Estimates, from a fitted model

HoGa2O2 has an ML-estimated Debye temperature that is 310 kelvins.
Near room temperature, the ML-estimated Debye temperature of LaSb3Rh is 190 kelvin.
Take the ML-estimated Debye temperature θ_D of LaSrMgO4 to be 346 K.
The ML-estimated θ_D characteristic of BaPd2Ga2 is 217 kelvins.
As a reference point, tetragonal Ba0.3Sr0.7LaNiO4 (I4/mmm) has an ML-estimated Debye temperature of 378 K.
Figure 3. Structure of Ta0.494Hf0.45Mo0.05Nb0.006C0.96, whose ML-estimated Debye temperature is 560 kelvin.
Au0.35Pt0.65Te2 is characterized by an ML-estimated Debye temperature of 236 K.
LaZnTeAs / ML-estimated Debye temperature / 170 K
The room-temperature ML-estimated θ_D in NiIr3 is 400 K.
-- ML-estimated Debye θ of CeAuGa3 is 268 K
Ba3Ca2Al9 [Cmcm]'s ML-estimated Debye temperature Θ_D is 362 K.